Estimates from a network trained on simulations for possibly hypothetical materials (not simulated directly)

Sr3O2(AsO4) (Cmc21) | ML-r2SCAN shifted to the HSE06 gap | birefringence (λ = 589 nm) 1.01
C8H10FeCl4O6S2 (P-1, #2) | ML-r2SCAN+rVV10 shifted to the HSE06 gap | birefringence (λ = 589 nm) 0.193
Hg3CeTe2F6 (C2/m) | ML-r2SCAN+rVV10 shifted to the HSE06 gap | birefringence (λ = 589 nm) 0.49
N16H20S2 (C2221, #20) | ML-r2SCAN+rVV10 shifted to the HSE06 gap | birefringence (λ = 589 nm) 0.143